Task: estimate the ML-HSE06 result for monoclinic Bi$_{4}$InSc$_{6}$La$_{3}$As$_{2}$ [C2/m].
Answer: estimated VBM–CBM gap 0.00 eV

Task: estimate the ML-HSE06 with spin-orbit coupling result for cubic PdBiS [P2$_{1}$3].
Answer: estimated VBM–CBM gap 0.00 eV

Task: estimate the ML-HSE06 result for orthorhombic MoCuSe$_{4}$ [Cmm2].
Answer: estimated VBM–CBM gap 0.00 eV

Task: estimate the ML-HSE06 result for rhombohedral InLaBa$_{3}$Se$_{6}$ [R$\bar{3}$c].
Answer: estimated VBM–CBM gap 2.60 eV